Throughout this document, values are a machine-learned model's estimates of what the named functional would produce, not calculations or measurements. Some random noise has been added.

For the interfacial work of separation (both surfaces relaxed, impurity retained by the one that binds it more strongly) of TiC(001) coated with W(110), with 9.5e14 carbon atoms per square centimetre at the boundary (remark: this method has passed no lab check, and failed one on pairs that react), ML-estimated r2SCAN+rVV10 yields 3.78 J/m2.
According to ML-estimated r2SCAN+rVV10, the work of separation (relaxed separated slabs minus the joined interface, per unit area, with the impurity on its preferred side) for Sn(100) in contact with B-terminated ScB₂(0001) across an interface containing carbon impurities at 3.6e14 cm⁻² (remark: this method has passed no lab check, and failed one on pairs that react) equals about 1.4 J/m2.
For an overlayer of Sb(0001) on C54-type TiSi₂(001) with 0.78 ML of sulfur at the buried interface (remark: not checked against measurements), we find the ML-estimated r2SCAN relaxed interfacial work of separation to be about 0.09 J/m2.
Using ML-estimated r2SCAN+rVV10, we find that the relaxed adhesion energy (work per area to split the interface, minimized over which surface keeps the impurity) for the Pt(001)/NaTaO₃(120) stack with 12.3 atoms of oxygen per square nanometre between the layers (remark: this method failed a lab check: a work of adhesion's change between two substrates) is about 0.7 J/m2.
Question: For a film of Ta(110) on tetragonal zirconia-type HfO₂(001) with 9.2 atoms/nm² of carbon at the interface (remark: not checked against measurements), what is the interfacial work of separation (both surfaces relaxed, impurity retained by the one that binds it more strongly) in ML-estimated r2SCAN? Answer: about 1.1 J/m2.
